Surrogate-model predictions for possibly hypothetical materials (not simulated directly).

ML-r2SCAN+rVV10 run on LiC(101) [Immm] deposited on Sc2Si2O7(110) [C2/m] (remark: this method failed a lab check) finished: work of separation = 0.8 J/m²
ML-r2SCAN run on (131)-oriented Ti3TaN surface (space group C2/m) finished: surface energy σ = 2.2 J/m²
ML-r2SCAN+rVV10 with HSE06 band edges run on PtTe2 monolayer in contact with NbN(100) (remark: this method failed a lab check) finished: Schottky barrier to the conduction band = 0.6 eV
ML-r2SCAN with HSE06 band edges run on Y5Ge3 in contact with SiGe(110) (remark: this method failed a lab check) finished: Schottky barrier to the conduction band = 0.5 eV
ML-r2SCAN on a learned potential's paths run on Mg2CuO3 (space group Immm), O migration by the vacancy mechanism, charge: -2, path: the easiest finished: migration barrier Em = 1.5 eV
ML-r2SCAN run on Zr30NbAs7C23 (space group I-43d) finished: estimated VBM–CBM gap = 0.0 eV
an ML model of a dielectric-dependent hybrid with spin–orbit coupling run on junction between BaxSr1−xZrO3 (x = 0.5) and SrHfO3 grown on KNbO3(001) (remark: this method failed a lab check) finished: valence band step from SrHfO3 to Ba0.5Sr0.5ZrO3 = 0.0 eV
ML-r2SCAN run on Ba18RaLa2Ti9O46 (space group Pnma), Ra_La–La_Ra double antisite, charge: 0 finished: energy cost of swapping two nearby atoms = 0.9 eV